Surrogate-model predictions

formula & space group & system & method & remark & result \\
\hline
anatase TiO2 & I41/amd & single Ti atom replacing O and an interstitial Fe atom side by side & ML-HSE06 & shallow levels aren't counted & depth of the +8/+7 level below the CBM 1.73 eV \\
rhombohedral LaAlO3 & R-3c & complex of substitutional Be on the Al site and Mg occupying one Al site at nearest-neighbour separation & ML-HSE06 & shallow levels aren't counted & transition level below conduction band (+1/0) 4.9 eV \\
α-quartz SiO2 & P3221 & As_Si-Nb_Si pair & ML-estimated HSE06 & shallow levels aren't counted & depth of the -1/-2 level below the CBM 0.84 eV \\
bulk 2H-WS2 & - & Se on S's site next to interstitial Ni & estimated HSE06 & shallow levels aren't counted & +1/0 transition level relative to the CBM (downward) 0.89 eV \\
monoclinic HfO2 & - & nearest-neighbour configuration of N at a site normally held by O and the Hf monovacancy & ML-HSE06 & shallow levels aren't counted & -2/-3 transition level relative to the CBM (downward) 2.57 eV \\
InGaZnO4 & P2/m & single Zn vacancy immediately neighbouring substitutional Si on the Zn site, an ordered alloy & surrogate HSE06 & shallow levels aren't counted & depth of the +2/+1 level below the CBM 2.39 eV \\
rutile SnO2 & P42/mnm & complex of beryllium on the tin site and substitutional phosphorus on the oxygen sublattice & ML-estimated HSE06 & shallow levels aren't counted & E_C − ε(+1/-1) 0.2 eV \\
3C-SiC & F-43m & complex of zinc at a carbon site and a vacancy on the carbon site & estimated HSE06 & shallow levels aren't counted & +2/+1 transition level relative to the CBM (downward) 1.75 eV \\
hafnon, HfSiO4 & - & W substituting for Hf paired with an extra, interstitial Fe atom & surrogate HSE06 & shallow levels aren't counted & ε(-1/-2) measured down from the conduction band edge 1.4 eV \\
m-ZrO2 & - & S on O's site next to W on Zr's site & surrogate HSE06 & shallow levels aren't counted & +4/+2 thermodynamic level below the CBM 3.71 eV \\
wurtzite GaN & - & interstitial Ga beside a Cl atom occupying a N site & ML-predicted HSE06 & shallow levels aren't counted & depth of the +5/+3 level below the CBM 1.85 eV \\
sapphire (Al2O3) & - & complex of a single Cd atom replacing Al and a single Li atom replacing Al at nearest-neighbour separation & ML-estimated HSE06 & shallow levels aren't counted & ε(+2/+1) measured down from the conduction band edge 7.91 eV \\
C & Fd-3m & S-on-C substitution in the first coordination shell of one Ru atom in place of a host C atom & surrogate HSE06 & shallow levels aren't counted & transition level below conduction band (-1/-2) 0.42 eV \\
alpha-BeO & - & As substituting for O next to Y at a Be site & ML-predicted HSE06 & shallow levels aren't counted & +2/+1 thermodynamic level below the CBM 7.39 eV \\
Hf0.5Zr0.5O2 in hafnia's polar orthorhombic form, with Hf and Zr in alternate (001) planes & - & substitutional P on the Hf sublattice next to W replacing a Hf atom & estimated HSE06 & shallow levels aren't counted & +1/-1 thermodynamic level below the CBM 1.33 eV \\